Machine-learning estimates, not calculations

{"formula": "m-HfO2", "case": "F(O)-Li(i)", "xc": "estimated hybrid DFT (HSE06)", "complex binding energy (positive means attraction) for neutral pair from neutral constituents [eV]": 0.73}
{"formula": "SiC", "sg": "P63mc, hexagonal", "case": "Si-vacancy-assisted migration of Si-site Bi, 4H, doubly positive", "xc": "ML-estimated DFT (r2SCAN)", "migration barrier [eV]": 6.36}